Values estimated by a neural network for known or invented materials (not first-principles results)

* Cu₂CoO₃ (space group Pmmn): ML-r2SCAN+U F_vib(50 K) 57.0 meV/atom
* RaCu(PO₄)F (space group P2₁2₁2₁): ML-DFT-r2SCAN F_vib(50 K) 72.8 meV/atom
* InAs2F5 (space group Immm): ML-r2SCAN+rVV10 F_vib(50 K) 39.2 meV/atom
* barium zinc oxide (space group Pnma): ML-DFT-r2SCAN F_vib(50 K) 45.2 meV/atom
* Zn3MgS4 (space group I-42m): ML-DFT-r2SCAN F_vib(50 K) 40.7 meV/atom
* GdTlSeO (space group C2): ML-r2SCAN+rVV10 F_vib(50 K) 28.6 meV/atom
* La₄Al₆O₁₅ (space group C2/c): ML-DFT-r2SCAN F_vib(50 K) 74.8 meV/atom
* AgAlP₂O₇ (space group C2): ML-DFT-r2SCAN F_vib(50 K) 93.7 meV/atom
* Hf₅Se₄ (space group I4/m): ML-DFT-r2SCAN F_vib(50 K) 25.8 meV/atom
* Er2Be2SiO7 (space group P-421m): ML-DFT-r2SCAN F_vib(50 K) 89.0 meV/atom
* Gd₃FeO₆ (space group Cmc2₁): ML-r2SCAN+U F_vib(50 K) 57.2 meV/atom
* Na3Ag2I9 (space group P63/mmc): ML-r2SCAN+U+rVV10 F_vib(50 K) 12.4 meV/atom
* CsGdW₂O₈ (space group P-1): ML-DFT-r2SCAN F_vib(50 K) 65.6 meV/atom
* calcium silicon nitride (space group Cmce): ML-DFT-r2SCAN F_vib(50 K) 87.6 meV/atom
* distrontium divanadate (space group P-1): ML-DFT-r2SCAN F_vib(50 K) 68.2 meV/atom
* AlSiP (space group P3m1): ML-DFT-r2SCAN F_vib(50 K) 58.6 meV/atom
* CaMg2ZnFe2Pb3F20 (space group Cmmm): ML-r2SCAN+U F_vib(50 K) 45.8 meV/atom
* GaRuF₇ (space group Cmm2): ML-r2SCAN+rVV10 F_vib(50 K) 59.0 meV/atom
* La3Ta2NbO12 (space group P4/mbm): ML-DFT-r2SCAN F_vib(50 K) 61.5 meV/atom
* Sn5Ti2O10 (space group Cc): ML-DFT-r2SCAN F_vib(50 K) 57.6 meV/atom
* CaMg₂Ga₈Cu (space group P2/c): ML-DFT-r2SCAN F_vib(50 K) 25.8 meV/atom
* AgGaPo₂ (space group I-42d): ML-DFT-r2SCAN F_vib(50 K) 15.0 meV/atom
* GeNb₃(PO₄)₆ (space group R3): ML-DFT-r2SCAN F_vib(50 K) 92.5 meV/atom
* CsTaOBr₄ (space group C2): ML-r2SCAN+rVV10 F_vib(50 K) 28.0 meV/atom
* Zn₂GaLu₃Te₈ (space group R-3m): ML-r2SCAN+rVV10 F_vib(50 K) 18.4 meV/atom
* VFeP (space group Pnma): ML-DFT-r2SCAN F_vib(50 K) 55.4 meV/atom
* BaPt2S4 (space group P21/m): ML-DFT-r2SCAN F_vib(50 K) 37.6 meV/atom
* La₆As (space group P-31m): ML-DFT-r2SCAN F_vib(50 K) 13.3 meV/atom
* LiGdO₂ (space group I4₁/amd): ML-DFT-r2SCAN F_vib(50 K) 55.3 meV/atom
* Li₂ZnCu₂PtN₄ (space group Imma): ML-DFT-r2SCAN F_vib(50 K) 66.3 meV/atom
* MnTb₂Se₄ (space group Pn-3): ML-DFT-r2SCAN F_vib(50 K) 23.1 meV/atom
* neodymium orthoantimonate (space group C2/c): ML-DFT-r2SCAN F_vib(50 K) 65.9 meV/atom